Formula, Symmetry, Functional, Remark, Result
junction between β-Al0.25Ga1.75O3 and β-Al0.75In0.5Ga0.75O3 on β-Al0.5Ga1.5O3(001), -, an ML model of a dielectric-dependent hybrid + SOC, this method failed a lab check, hole barrier from the first layer into the second layer -0.18 eV
CrMnSi4 (chromium manganese silicide), Cmmm, ML-PBEsol, -, room-temperature resistivity 42.6 μΩ·cm